Rough figures, taken from calculations and perturbed at random.

Applied to Au on Si's site next to interstitial Mn in diamond cubic Si (Fd-3m) (remark: Au_Si–Mn_i(+2) may not be converged; at or just beyond a band edge in HSE06), approximate hybrid DFT (HSE06) gives the double donor level (+2/+1) above Ev as -0.71 eV.
Note that the approximate PBE0 acceptor level (0/-1) above Ev for the Be–Be complex (Be_{B}–Be_{B}) in boron nitride (F-43m) (remark: a level of Be_B–Be_B(0) may be missing) is 0.4 eV.
With approximate PBE0, the transition level (-4/-6) above Ev for the C–Ge complex (C_{Al}–Ge_{Al}) in corundum (aluminium oxide) (remark: C_Al–Ge_Al(-4) can rearrange into a lower defect; C_Al–Ge_Al(-4) has rearranged away from the named sites; the host may rearrange around C_Al–Ge_Al(-4); C_Al–Ge_Al(-4) may not be converged; C_Al–Ge_Al(-6) has rearranged away from the named sites; some electrons of C_Al–Ge_Al(-6) may be the host's own; C_Al–Ge_Al(-6) may not be converged) is about 7.9 eV.
Based on approximate hybrid DFT (HSE06), the double acceptor level (-1/-2) above Ev for the vacancy–H complex (V_{N}–H_{i}) in wurtzite aluminum nitride is estimated at 5.12 eV.
With approximate hybrid DFT (HSE06), the transition level (+1/-1) above Ev for the Ga–vacancy complex (Ga_{Sn}–V_{O}) in α-stannous oxide (P4/nmm) is 0.8 eV.
Question: For the Mg–F complex (Mg_{Ga}–F_{i}) in wurtzite gallium(III) nitride (P6_3mc) (remark: Mg_Ga–F_i can rearrange into a lower defect), what is the double acceptor level (-1/-2) above Ev in approximate DFT (r2SCAN)? Answer: 0.9 eV.
Approximate DFT (r2SCAN) predicts the transition level (+1/-1) above Ev for Al on Zr's site next to N on O's site in HfZrO4 (Pc, an ordered alloy) to be about 1.5 eV.
The approximate DFT (r2SCAN) functional places the transition level (-2/-4) above Ev for the C–vacancy complex (C_{Si}–V_{Si}) in β-silicon nitride (P6_3/m) (remark: the host may rearrange around C_Si–v_Si(-2); C_Si–v_Si(-4) may not be converged; C_Si–v_Si can rearrange into a lower defect) at about 3.02 eV.
The approximate PBE0 prediction for the donor level (+1/0) above Ev of the Ge–vacancy complex (Ge_{Al}–V_{O}) in alpha-aluminium oxide (remark: Ge_Al–v_O can rearrange into a lower defect) is 6.16 eV.
This section concerns the vacancy–H complex (V_{Sc}–H_{i}) in cubic scandium(III) oxide (Ia-3), whose transition level (0/-2) above Ev in approximate DFT (r2SCAN) is about 0.5 eV.
